Machine-learning estimates, not calculations

At the estimated r2SCAN+rVV10 level, ZrB2(11-20) on FeNi3(100) shows an interfacial work of separation of 4.1 J/m².
At the estimated r2SCAN+rVV10 level, LaCuO3(01-12) on HoTl(110) shows an interfacial work of separation of 5.7 J/m².
At the estimated r2SCAN+rVV10 level, NiTe2(0001) on ZrRu(110) shows an interfacial work of separation of 2.4 J/m².
According to estimated r2SCAN+rVV10, PdCu3(100) on Sb2Te3(0001) (remark: this method failed a lab check: work of separation) has an interfacial work of separation of 1.4 J/m².